Output of a DFT surrogate for real and hypothetical materials (not simulated directly):

ordered In1.5Ga0.5Sn (space group Cmmm), (010) facet
functional: an ML model of the study of adsorption in HSE06 (starting from r²SCAN's structures)
adsorption energy of H by HSE06: 0.47 eV

Hf4Ta3Ga2Ge6 (space group P4/mbm), (211) surface
functional: ML-RPBE
adsorption energy of N by RPBE: -1.67 eV

K2O (space group Fm-3m), (111) surface
functional: ML-RPBE
adsorption energy of C by RPBE: 3.89 eV

SeSn3 (space group Pmm2), (013) facet
functional: an ML model of the study of adsorption in HSE06+D4 (starting from r²SCAN's structures)
adsorption energy of H2O by HSE06+D4: -0.36 eV

TaGe2 (space group Cmcm), (021) surface
functional: an ML model of the study of adsorption in HSE06 (starting from r²SCAN's structures)
adsorption energy of H by HSE06: -0.18 eV

CuDySi (space group P4/nmm), (001) facet
functional: an ML model of the study of adsorption in HSE06 (starting from r²SCAN's structures)
adsorption energy of S by HSE06: -2.59 eV

HfMgZr (space group F-43m), (100) facet
functional: ML-RPBE
adsorption energy of N by RPBE: -2.76 eV

K2AlSe4 (space group C2/m), (11-1) surface
functional: an ML model of the study of adsorption in HSE06 (starting from r²SCAN's structures)
adsorption energy of H by HSE06: 0.43 eV

pyrochlore O7Y2Zr2, (111) facet
functional: ML-RPBE
adsorption energy of NH2 by RPBE: 0.13 eV

Li3AlS2 (space group P-3m1), (01-14) surface
functional: ML-RPBE
adsorption energy of H by RPBE: 0.03 eV

Cs2GeS4Ti (space group I-42m), (001) facet
functional: ML-r²SCAN
adsorption energy of H by r2SCAN: 0.62 eV

AsClK6O5 (space group F-43m), (110) facet
functional: an ML model of the study of adsorption in HSE06 (starting from r²SCAN's structures)
adsorption energy of H by HSE06: -0.67 eV

Y2CoSi3 (space group P6/mmm), (0001) surface
functional: ML-r²SCAN
adsorption energy of O by r2SCAN: -2.81 eV

O4RuSi (space group Cmmm), (010) facet
functional: ML-RPBE
adsorption energy of C by RPBE: 3.90 eV

MoN3W2 (space group P4/mmm), (214) facet
functional: ML-RPBE
adsorption energy of H by RPBE: -0.66 eV

Rh3Sr2 (space group R-3m), (0001) facet
functional: ML-RPBE
adsorption energy of O by RPBE: -0.77 eV

CGd2O (space group C2/m), (100) facet
functional: ML-RPBE
adsorption energy of S by RPBE: -2.16 eV

Ag4Cu3 (space group I4/mmm), (001) facet
functional: ML-r²SCAN
adsorption energy of H by r2SCAN: 0.24 eV

Ir2NaO6 (space group P-31m), (0001) facet
functional: ML-r²SCAN
adsorption energy of H2O by r2SCAN: -0.69 eV

AsSe6Te2 (space group C2/m), (11-2) facet
functional: an ML model of the study of adsorption in HSE06+D4 (starting from r²SCAN+rVV10's structures)
adsorption energy of H by HSE06+D4: -0.18 eV

BaInO (space group Pmma), (012) surface
functional: ML-r²SCAN
adsorption energy of H by r2SCAN: -0.43 eV

Ga2Te2S (space group Imm2), (110) surface
functional: an ML model of the study of adsorption in HSE06 (starting from r²SCAN+rVV10's structures)
adsorption energy of O by HSE06: 1.68 eV

Mg2Pd2Si3 (space group C2/m), (001) facet
functional: an ML model of the study of adsorption in HSE06+D4 (starting from r²SCAN+rVV10's structures)
adsorption energy of CO by HSE06+D4: -0.65 eV

GdGeNi (space group Pnma), (101) facet
functional: ML-RPBE
adsorption energy of OH by RPBE: -1.50 eV

HfIrPt2 (space group Pmmn), (110) facet
functional: ML-RPBE
adsorption energy of O by RPBE: -0.10 eV

In2Sc (space group Cmmm), (010) facet
functional: ML-RPBE
adsorption energy of OH by RPBE: -1.31 eV

Y2Ti9N10 (space group P422), (112) surface
functional: an ML model of the study of adsorption in HSE06 (starting from r²SCAN's structures)
adsorption energy of Cl by HSE06: -2.78 eV

CdCu2 (space group P63/mmc), (10-10) facet
functional: ML-RPBE
adsorption energy of CH3 by RPBE: 1.12 eV

Ag3AlY (space group P21/m), (001) facet
functional: ML-RPBE
adsorption energy of O by RPBE: -1.46 eV

Fe3Ge4 (space group C2/m), (20-1) facet
functional: ML-RPBE
adsorption energy of OH by RPBE: -0.19 eV

Bi3Hg2Li6Sn (space group Fm-3m), (111) facet
functional: ML-RPBE
adsorption energy of OH by RPBE: -0.86 eV

CuHfRbTe3 (space group Pnma), (100) facet
functional: ML-RPBE
adsorption energy of C by RPBE: 4.76 eV